Properties predicted by machine learning for known or invented materials

## RuAl(110)/LaScO3(001)
ML-r2SCAN+rVV10 results
remark: this method failed a lab check
work of adhesion (at most twice the metal's surface energy): 1.64 J/m²